Learned estimates of DFT results for possibly hypothetical materials (not simulated directly).

We ran ML-hybrid DFT (HSE06) on CuInGe2P4 (100) (P-42_1m) (from the bulk band edges) and found that its ionisation energy is 5.20 eV.
We ran ML-hybrid DFT (HSE06) on Mg6GaN5 (10-11) (P6_3/mcm) (from the bulk band edges) and found that its ionisation energy is 4.62 eV.